Within ML-r²SCAN+rVV10 with HSE06 band edges, the Ruddlesden-Popper Ba2ZrS4(001)/rhombohedral MgB9N(10-11) heterointerface is found to have a VBM of Ba2ZrS4 relative to MgB9N of -1.16 eV.
the orthorhombic Li9HfZr2Al3O15(114) surface (space group Imm2, orthorhombic) (from the bulk band edges) was studied in ML-hybrid DFT (HSE06), where its ionisation energy equals 6.61 eV.